Machine-learning estimates, not calculations

Within ML-r²SCAN+rVV10, Cu₃Au(100) (Pm3̄m) covered by LaRu₂(100) (Fd3̄m) is found to have a work of separation W_sep of 3.41 J/m^2.
Within ML-r²SCAN+rVV10, YN(100) (Fm3̄m) covered by Co(101̄0) (P6₃/mmc) (remark: this method failed a lab check: work of separation) is found to have a work of separation W_sep of 1.47 J/m^2.